{"compound": "tetragonal ZnBa2N2", "space_group": "I4/mmm, #139", "system": "zinc-site vacancy (V_Zn), in the growth regime where the defect forms most readily", "method": "ML-r²SCAN with HSE06 band edges", "remark": "further charges may be stable", "formation energy in the +2 charge state with the Fermi level at the valence band maximum [eV]": -0.43}